At the ML-r2SCAN level, La<sub>6</sub>Zn<sub>5</sub>Sn in Cmmm shows a predicted electronic band gap of 0.00 eV. At the ML-r2SCAN level, Si<sub>3</sub>O<sub>3</sub>N<sub>2</sub> in Cmc2<sub>1</sub> shows a predicted electronic band gap of 5.73 eV. At the ML-r2SCANh level, Er<sub>15</sub>InO<sub>16</sub>Se<sub>8</sub> in R-3 (remark: 4f levels left out) shows a predicted electronic band gap of 2.95 eV. At the ML-r2SCAN+U level, Ni(CH<sub>3</sub>O<sub>2</sub>N<sub>2</sub>)<sub>2</sub>·2H<sub>2</sub>O in C2/c shows a predicted electronic band gap of 4.05 eV. At the ML-r2SCAN level, Rb<sub>2</sub>K<sub>2</sub>BeP<sub>2</sub> in R-3m shows a predicted electronic band gap of 1.32 eV. According to ML-PBEsol, Ta<sub>2</sub>PtAl in Immm has a predicted electronic band gap of 0.00 eV. At the ML-r2SCAN level, Ca2AgGa3Al4 in P-4m2 shows a predicted electronic band gap of 0.00 eV. According to ML-r2SCAN, Ba6Pt in Pnma has a predicted electronic band gap of 0.00 eV.